Estimates from a network trained on simulations for materials that may not exist (not calculations)

With ML-r²SCAN with HSE06 band edges, we obtain for a Hf self-interstitial (Hf(i)) in SrHfN2 (P4/nmm, #129) (in the growth regime where the defect forms most readily) (remark: further charges may be stable) a midgap formation energy of 1.3 eV.
With ML-r²SCAN with HSE06 band edges, we obtain for a F-on-O substitution (FO) in CuInO2 (R-3m, #166) (in the growth regime where the defect forms most readily) (remark: further charges may be stable) a midgap formation energy of 1.2 eV.
Calculations on the H interstitial (H(i)) in SbSe2 (C2/m, #12) (in the growth regime where the defect forms most readily) with ML-r²SCAN+rVV10 with HSE06 band edges (remark: further charges may be stable) yield a midgap formation energy of 1.2 eV.
Calculations on a P-on-Al antisite (PAl) in ordered Ga0.75Al0.25P (P-43m, #215) (in the growth regime where the defect forms most readily) with ML-r²SCAN with HSE06 band edges (remark: further charges may be stable) yield a midgap formation energy of 1.9 eV.
With ML-r²SCAN+rVV10 with HSE06 band edges, we obtain for Mg on Sc's site in ScOCl (Pmmn) (in the growth that favours it most) (remark: further charges may be stable) a midgap formation energy of 0.3 eV.
With ML-r²SCAN with HSE06 band edges, we obtain for a Zn-on-Ga substitution (ZnGa) in Y3GaS6 (Cmc2_1, #36) (in the growth regime where the defect forms most readily) (remark: further charges may be stable) a midgap formation energy of 0.1 eV.
With ML-r²SCAN with HSE06 band edges, we obtain for an Al-on-Ti substitution (AlTi) in Pb3ZrTi2O9 (Cm, #8) (in the growth regime where the defect forms most readily) (remark: further charges may be stable) a midgap formation energy of 0.0 eV.
With ML-r²SCAN with HSE06 band edges, we obtain for a Br-on-S substitution (BrS) in SeS (P3_221, #154) (in the growth regime where the defect forms most readily) (remark: further charges may be stable) a midgap formation energy of 1.7 eV.
Calculations on a Sb-on-Li substitution (Sb(Li)) in Li2CuVSe4 (P-42m, #111) (in the growth regime where the defect forms most readily) with ML-r²SCAN+rVV10 with HSE06 band edges (remark: further charges may be stable) yield a midgap formation energy of 1.8 eV.
With ML-r²SCAN with HSE06 band edges, we obtain for the H interstitial (H(i)) in DyBi2O4I (P4/mmm, #123) (in the growth regime where the defect forms most readily) (remark: further charges may be stable) a midgap formation energy of 0.7 eV.
With ML-r²SCAN with HSE06 band edges, we obtain for Mg on Sn's site in SnTe2 (Pca21) (in the growth that favours it most) (remark: further charges may be stable) a midgap formation energy of 0.8 eV.
With ML-r²SCAN+rVV10 with HSE06 band edges, we obtain for the Mn vacancy (VMn) in MgMn4S5 (I4/mmm, #139) (in the growth regime where the defect forms most readily) (remark: further charges may be stable) a midgap formation energy of -0.3 eV.
With an ML model of the study of a defect (r²SCAN+rVV10, against HSE06's band edges), we obtain for the H interstitial (H(i)) in PbTe (Cmcm, #63) (remark: further charges may be stable) a defect formation energy at mid-gap under the most favorable growth conditions of 1.6 eV.
Calculations on the S vacancy (VS) in AlSBr (Imm2, #44) (in the growth regime where the defect forms most readily) with ML-r²SCAN with HSE06 band edges (remark: further charges may be stable) yield a midgap formation energy of 1.5 eV.
With an ML model of the study of a defect (r²SCAN, against HSE06's band edges), we obtain for an Au-on-Cu substitution (AuCu) in ordered Rb1.5K0.5CuSb (Pm, #6) (remark: further charges may be stable) a defect formation energy at mid-gap under the most favorable growth conditions of 0.3 eV.
With an ML model of the study of a defect (r²SCAN, against HSE06's band edges, with one trapped carrier's self-interaction removed), we obtain for a Pd-on-Al substitution (PdAl) in YAl7N8 (Cm, #8) (remark: further charges may be stable) a defect formation energy at mid-gap under the most favorable growth conditions of 4.7 eV.
Calculations on the Cl interstitial (Cl(i)) in SnS (Cmcm, #63) with an ML model of the study of a defect (r²SCAN+rVV10, against HSE06's band edges) (remark: further charges may be stable) yield a defect formation energy at mid-gap under the most favorable growth conditions of 1.9 eV.
With an ML model of the study of a defect (r²SCAN, against HSE06's band edges, with one trapped carrier's self-interaction removed), we obtain for N on O's site in RbTl3(SeO3)2 (C2/m) (remark: further charges may be stable) a defect formation energy at mid-gap under the most favorable growth conditions of 3.4 eV.
With ML-r²SCAN with HSE06 band edges, we obtain for a vanadium-on-Na substitution in Na2SeO4 (Fddd, #70) (in the growth regime where the defect forms most readily) (remark: further charges may be stable) a midgap formation energy of 2.9 eV.
Calculations on interstitial Mn in K2Ca6Si4O15 (P2/c) (in the growth that favours it most) with ML-r²SCAN with HSE06 band edges (remark: further charges may be stable) yield a midgap formation energy of 2.7 eV.
Calculations on Na on Zn's site in HgZnSn2P4 (I-4) with an ML model of the study of a defect (r²SCAN, against HSE06's band edges, with one trapped carrier's self-interaction removed) (remark: further charges may be stable) yield a defect formation energy at mid-gap under the most favorable growth conditions of 1.3 eV.
Calculations on a Cd-on-Sn antisite (CdSn) in Ag2CdSnSe4 (Pc, #7) (in the growth regime where the defect forms most readily) with ML-r²SCAN+rVV10 with HSE06 band edges (remark: further charges may be stable) yield a midgap formation energy of 1.5 eV.
Calculations on the Se vacancy (VSe) in KCu2NbSe4 (Ama2, #40) (in the growth regime where the defect forms most readily) with ML-r²SCAN+rVV10 with HSE06 band edges (remark: further charges may be stable) yield a midgap formation energy of 2.7 eV.
With an ML model of the study of a defect (r²SCAN, against HSE06's band edges), we obtain for the P interstitial (P(i)) in YGaO3 (Pnma, #62) (remark: further charges may be stable) a defect formation energy at mid-gap under the most favorable growth conditions of 5.7 eV.
With ML-r²SCAN+rVV10 with HSE06 band edges, we obtain for the Ba vacancy (VBa) in BaAgScTe2Se (Cmcm, #63) (in the growth regime where the defect forms most readily) (remark: further charges may be stable) a midgap formation energy of 0.4 eV.
Calculations on interstitial Ga in Cd2Ta2O7 (Fd-3m) with an ML model of the study of a defect (r²SCAN, against HSE06's band edges) (remark: further charges may be stable) yield a defect formation energy at mid-gap under the most favorable growth conditions of -1.4 eV.
Calculations on a Ga-on-Ge substitution (GaGe) in Ca3Ge4 (P6_3/m, #176) (in the growth regime where the defect forms most readily) with ML-r²SCAN with HSE06 band edges (remark: further charges may be stable) yield a midgap formation energy of 0.4 eV.
Calculations on interstitial H in Sn3GeO8 (Immm) with an ML model of the study of a defect (r²SCAN, against HSE06's band edges) (remark: further charges may be stable) yield a defect formation energy at mid-gap under the most favorable growth conditions of -0.5 eV.
With ML-r²SCAN with HSE06 band edges, we obtain for a F-on-O substitution (FO) in Na2MgO3 (P-3m1, #164) (in the growth regime where the defect forms most readily) (remark: further charges may be stable) a midgap formation energy of 0.8 eV.
With an ML model of the study of a defect (r²SCAN, against HSE06's band edges), we obtain for the N interstitial (N(i)) in ZrO2 (P2_1/c, #14) (remark: further charges may be stable) a defect formation energy at mid-gap under the most favorable growth conditions of 5.5 eV.
Calculations on an In-on-Ru substitution (InRu) in Ba3ScRuO6 (R3m, #160) (in the growth regime where the defect forms most readily) with ML-r²SCAN with HSE06 band edges (remark: further charges may be stable) yield a midgap formation energy of 0.3 eV.